Approximate values from a learned model for materials that may not exist (not simulated directly).

Au4CaLa5 [P4/mnc] was studied in ML-r2SCAN, where its minimum reflectance of the dip equals 49.8 %.